formula, space group, method, cohesive energy with SOC [eV per atom]
intermetallic MoZn2Pt3, Cmmm, ML-r2SCAN, 4.47